ML-r²SCAN gives orthorhombic UCoRbS$_{3}$ (Cmcm) a conduction-band effective mass along c of 2.1 m₀.

ML-r²SCAN predicts that trigonal PaBaSbO$_{6}$ (P-31c) has a conduction-band effective mass along c of 34 m₀.

ML-r²SCAN predicts that orthorhombic FrSiF$_{5}$ (Imma) has a conduction-band effective mass along c of 0.5 m₀.

ML-r2SCAN+rVV10 predicts that monoclinic Sc$_{3}$YK$_{4}$P$_{4}$Se$_{6}$S$_{8}$ (Pm) has a conduction-band effective mass along c of 2.6 m₀.

ML-r²SCAN gives orthorhombic TiGeO$_{3}$ (Pnma) a conduction-band effective mass along c of 2.7 m₀.

ML-r2SCAN+U predicts that trigonal TiCoTeO$_{6}$ (P-31c) has a conduction-band effective mass along c of 4 m₀.

ML-r2SCAN+rVV10 predicts that Ge3TeS2 (C2) has a conduction-band effective mass along c of 0.4 m₀.

ML-r2SCAN+rVV10 predicts that orthorhombic ordered Mg$_{1.5}$Hg$_{1.5}$GeSe$_{3}$S$_{3}$ (Cmc2$_{1}$) has a conduction-band effective mass along c of 0.25 m₀.

ML-r²SCAN predicts that SrMg3SiN4 (I41/a) has a conduction-band effective mass along c of 0.4 m₀.

ML-r²SCAN gives rhombohedral Tl$_{2}$MgSrBa$_{6}$F$_{18}$ (R-3c) a conduction-band effective mass along c of 2.1 m₀.

ML-r²SCAN predicts that Ba2AmSbO6 (R-3m) has a conduction-band effective mass along c of 7 m₀.

ML-r²SCAN predicts that Mg4Mn2RuBrF15 (P21/m) has a conduction-band effective mass along c of 23 m₀.